Estimates for ideal, clean interfaces

Crystal, Functional, Work of separation W_sep [J m-2]
chalcopyrite MgGeP₂(100) on a loellingite FeAs₂(001) substrate, ML-r2SCAN+rVV10, 1.7
CaCu5-type YCo₅(112̄1) on a bcc Cs(110) substrate, ML-r2SCAN+rVV10, 1